Estimated by a model fitted to DFT

{"formula": "zinc-blende GaP", "case": "Br on interstitial sites [+1]", "xc": "surrogate HSE06", "migration enthalpy [eV]": 1.31}
{"formula": "HfO2", "case": "diffusing B interstitials in charge state +1, monoclinic", "xc": "ML-estimated HSE06", "migration barrier [eV]": 1.42}
{"formula": "CdTe", "sg": "F-43m", "case": "Sb migration by the interstitial mechanism, zinc-blende, charge +3", "xc": "ML-estimated HSE06", "kinetic barrier to long-range diffusion [eV]": 1.16}
{"formula": "zinc-blende ZnSe", "case": "W(Zn) diffusing via V(Zn), q = -2", "xc": "ML-estimated r2SCAN", "migration energy [eV]": 1.69}
{"formula": "SnO2", "case": "+2 state of mobile interstitial Fe, rutile", "xc": "estimated r2SCAN", "activation energy for migration [eV]": 0.69}
{"formula": "LaAlO3", "case": "Ta atom at an interstitial site, q = +3, rhombohedral", "xc": "ML-estimated r2SCAN", "activation energy for migration [eV]": 2.05}
{"formula": "ZnO", "sg": "P63mc", "case": "Cu(i)(+2), wurtzite", "xc": "ML-predicted HSE06", "hopping barrier for long-range diffusion [eV]": 0.65}
{"formula": "HfSiO4", "sg": "I41/amd", "case": "Fe interstitial in charge state +4, zircon-type", "xc": "ML-r2SCAN", "migration enthalpy [eV]": 0.87}
{"formula": "GaN", "case": "As_N–V_N pair carrying total charge +3, wurtzite", "xc": "ML-HSE06", "rate-limiting migration barrier [eV]": 3.27}
{"formula": "Ni", "sg": "Fm-3m", "case": "O hopping via vacancies, fcc, on Ni's site, paired with a vacancy of Ni", "xc": "surrogate r2SCAN", "long-range migration barrier [eV]": 1.01}
{"formula": "ZrSiO4", "case": "Pt_int, q = +2, zircon-type", "xc": "ML-estimated HSE06", "migration barrier [eV]": 1.14}
{"formula": "SnO", "sg": "P4/nmm", "case": "migration of interstitial Mo, tetragonal, charge +3", "xc": "surrogate HSE06", "long-range migration barrier [eV]": 1.24}
{"formula": "YF3", "sg": "Pnma", "case": "Cr migration by the interstitial mechanism, orthorhombic, charge +3", "xc": "surrogate HSE06", "migration barrier [eV]": 1.96}
{"formula": "zinc-blende aluminium arsenide", "case": "vanadium interstitial migration, +3 charge state", "xc": "ML-predicted r2SCAN meta-GGA", "migration barrier [eV]": 1.49}
{"formula": "ZrO2", "sg": "P21/c", "case": "interstitial S in the 0 charge state, monoclinic", "xc": "ML-estimated r2SCAN", "activation energy for migration [eV]": 1.8}
{"formula": "Al2O3", "sg": "C2/m", "case": "K on the Al site paired with a Al vacancy in charge state -5, θ-phase", "xc": "surrogate r2SCAN", "rate-limiting migration barrier [eV]": 2.84}
{"formula": "zinc-blende ZnS", "case": "Sb on interstitial sites, q = +1", "xc": "ML-estimated HSE06", "rate-limiting migration barrier [eV]": 0.72}
{"formula": "4H-SiC", "case": "+1 state of I on interstitial sites", "xc": "surrogate HSE06", "kinetic barrier to long-range diffusion [eV]": 1.91}
{"formula": "zinc-blende InP", "case": "diffusing I interstitials in the -1 charge state", "xc": "ML-estimated r2SCAN", "hopping barrier for long-range diffusion [eV]": 0.92}
{"formula": "bulk 2H-MoS2", "sg": "P63/mmc", "case": "interstitial vanadium diffusion, 1+ charge state", "xc": "estimated r2SCAN", "migration barrier [eV]": 1.18}
{"formula": "BN", "case": "vacancy-mediated Be_B (V_B partner) [-4], zinc-blende", "xc": "ML-HSE06", "hopping barrier for long-range diffusion [eV]": 2.91}
{"formula": "GaAs", "sg": "F-43m", "case": "interstitial Sc diffusion, zinc-blende, charge +1", "xc": "estimated r2SCAN", "energy barrier for diffusion (excluding formation) [eV]": 1.45}
{"formula": "zinc-blende GaSb", "case": "P on interstitial sites [-1]", "xc": "ML-HSE06", "migration barrier [eV]": 0.82}
{"formula": "hexagonal La2O3", "case": "+1 state of interstitially diffusing Ta", "xc": "ML-predicted HSE06", "energy barrier for diffusion (excluding formation) [eV]": 1.42}